Surrogate-model predictions

crystal  symmetry  case  theory  result
HfO2  P21/c  Fe hopping via vacancies, monoclinic, on Hf's site, paired with a vacancy of Hf, charge 0  ML-predicted HSE06  migration enthalpy 3.04 eV
4H-SiC  P63mc  complex of a lanthanum atom occupying a silicon site and an extra, interstitial copper atom  estimated HSE06  binding energy for all-neutral constituents 2.74 eV
wurtzite GaN  P63mc  one Hf atom in place of a host Ga atom and an empty Ga lattice site side by side  ML-estimated HSE06  fixed-charge binding energy (q = 0) 1.04 eV